These calculated values have been blurred a little, so none is exact

{"formula": "HfO2", "sg": "Pca21", "case": "Ti on Hf's site next to Zr on Hf's site", "xc": "approximate HSE06", "donor ionization energy (+1/0) [eV]": 5.83}